ML-r2SCAN+rVV10 gives Pb3BiTe2 (P-3m1) a formation energy from the elements of -0.27 eV atom⁻¹. ML-r2SCAN+rVV10 predicts that the (010) Pd4RuIn2Al surface (Pbam) has an E_vac − E_F of 4.52 eV.